Q: What does ML-r²SCAN give for SrLa₂Zn₆As₃IrAu₄ (P-4m2)?
A: The plasma energy is 3.4 eV.